{"formula": "triclinic CaO6SrWZr", "sg": "P-1", "xc": "ML-r2SCAN+U", "phonon free energy at 600 K [meV atom⁻¹]": -67}
{"formula": "monoclinic Ag2CaI6Li2", "sg": "C2/m", "xc": "ML-r2SCAN+rVV10", "n-type DOS effective mass [m₀]": 0.40}
{"formula": "orthorhombic BBa3P3", "sg": "Pnma", "xc": "ML-r2SCAN+rVV10", "hydrostatic bulk modulus [GPa]": 36}
{"formula": "rhombohedral AsMnO7VW", "sg": "R-3", "xc": "ML-r2SCAN+U", "energy separation to the next conduction band of the same spin [eV]": 0.05}
{"formula": "Mg3ZnO4", "sg": "P4/mmm", "case": "N on O's site, in the growth that favours it most", "xc": "ML-r2SCAN with HSE06 band edges", "remark": "further charges may be stable", "formation energy E_f of the defect with charge 0 for a Fermi level at the top of the valence band [eV]": 2.80}
{"formula": "Ba2ScAlS5", "sg": "Cmc21", "xc": "ML-DFT-r2SCAN", "refr. index": 2.25}
{"formula": "Na2MgZnIn2F12", "sg": "P-31c", "xc": "ML-DFT-r2SCAN", "me* along c [m₀]": 0.67}
{"formula": "LiSbS2", "sg": "C2/m", "xc": "ML-DFT-r2SCAN", "Eb (electron polaron) [meV]": 37}
{"formula": "tetragonal HfSc5", "sg": "P4/mmm", "xc": "ML-DFT-r2SCAN", "imaginary part of the interband dielectric function at 2 eV": 12.5}
{"formula": "orthorhombic RhSb3Ti", "sg": "Cmmm", "xc": "ML-r2SCAN+rVV10", "E [GPa]": 105}
{"formula": "monoclinic AsMnO4", "sg": "C2/m", "case": "temp. 300 K", "xc": "ML-r2SCAN+rVV10", "isochoric heat capacity per unit volume [MJ/(m³ K)]": 2.62}
{"formula": "hexagonal BiS2Tl", "sg": "P63/mmc", "xc": "ML-DFT-r2SCAN", "valence-band Fröhlich constant": 0.84}
{"formula": "cubic Ga9Mg2Pt2SnY4", "sg": "I-43m", "xc": "ML-DFT-r2SCAN", "DOS at the Fermi level [per eV per atom]": 0.311}
{"formula": "BaCaNb2Sb2O12", "sg": "P-31c", "case": "at 300 K", "xc": "ML-DFT-r2SCAN", "4ph percentage of the scattering rate of heat-carrying modes": 7.8}
{"formula": "tetragonal Au3In2Pd", "sg": "P4mm", "xc": "ML-DFT-r2SCAN", "elastic stiffness constant C11 [GPa]": 127}
{"formula": "tetragonal RuTa3Ti4", "sg": "P4/mmm", "xc": "ML-DFT-r2SCAN", "bare Drude plasma energy [eV]": 4.99}
{"formula": "monoclinic Ca3Co7Ga4", "sg": "C2/m", "xc": "ML-DFT-r2SCAN", "imaginary part of the interband dielectric function at 1.25 eV": 29.4}
{"formula": "NbGa3 on Ga2AsP(110)", "xc": "ML-r2SCAN with HSE06 band edges", "remark": "this method failed a lab check", "barrier height ΦBp [eV]": 0.79}
{"formula": "orthorhombic O5SSr2", "sg": "Pnma", "xc": "ML-DFT-r2SCAN", "Debye characteristic temperature [K]": 433}
{"formula": "monoclinic Bi3C2S9Sc8", "sg": "P2/m", "xc": "ML-DFT-r2SCAN", "imaginary part of the interband dielectric function at 5 eV": 7.33}
{"formula": "tetragonal Al5Ga3NbRuSc", "sg": "P4/mmm", "xc": "ML-DFT-r2SCAN", "imaginary part of the interband dielectric function at 2 eV": 20.9}
{"formula": "orthorhombic FeLi2O4Rh", "sg": "Imma", "xc": "ML-r2SCAN+U", "estimated smallest valence-to-conduction band separation at the same k-point [eV]": 1.41}
{"formula": "Ia-3 Y2O3(110) on Pm-3m BaSnO3(110), fit 3", "xc": "ML-r2SCAN+rVV10 with HSE06 band edges", "ΔEc (Y2O3 relative to BaSnO3) [eV]": 3.60}
{"formula": "cubic CuO4Y2", "sg": "Fd-3m", "xc": "ML-DFT-HSE06", "net magnetization [Bohr magnetons per atom]": 0.008}